Estimates from a network trained on simulations for possibly hypothetical materials (not first-principles results)

Q: What does ML-r²SCAN give for F6 Pt1 Sr1 [R-3]?
A: The intensity of the strongest IR band is 845 km/mol.

Task: estimate the ML-r2SCAN+rVV10 result for amorphous Zn63In13Al13Ge11 oxide (remark: a learned potential made the glass).
Answer: average coordination number of the cations 4.42

Q: What does ML-r2SCAN+rVV10 with HSE06 band edges give for a Mo2N(101) [I41/amd]/AlP(110) [F-43m] stack (remark: this method failed a lab check)?
A: The Schottky barrier to the valence band is 1.55 eV.

Task: estimate the ML-r2SCAN+rVV10 result for Ba1 Ca1 Cd1 P2 [Cmc21].
Answer: m*_DOS (electrons) 0.50 m₀

Task: estimate the ML-r²SCAN result for Al24 Au5 Ca2 La14 Zn35 [Cm].
Answer: λ × ρ0 29.7 ×10⁻¹⁶ Ω m²

Task: estimate the ML-r2SCAN+U and HSE06 result for F6 K2 Ti1 [Cmcm].
Answer: intensity of the strongest IR band 816 km/mol

Q: What does ML-r²SCAN give for Ra4 Sn3 Sr2 [Cmce]?
A: The ħω of the lowest plasmon is 9.0 eV.

Q: What does ML-r²SCAN give for Al1 Ba2 Pt6 Sb1 [C2/m]?
A: The product of bulk resistivity and mean free path (ρ0λ) along the optimal axis is 24.5 ×10⁻¹⁶ Ω m².

Task: estimate the ML-r²SCAN result for Ac3 B1 Cl3 Fe1 [P21/m].
Answer: reflectivity (550 nm) 32.1 %

Task: estimate the ML-r2SCAN+rVV10 shifted to the HSE06 gap result for Al3 I1 Li4 Te6 [R3].
Answer: RI (long-wavelength limit) 2.31

Q: What does ML-r²SCAN give for N1 Si1 Ti3 Zn2 [P-6m2]?
A: The phonon free energy Fph(50 K) is 50.0 meV per atom.

Task: estimate the ML-r²SCAN result for Pd4 Ta1 Ti1 [P4/mmm].
Answer: elastic stiffness C13 140 GPa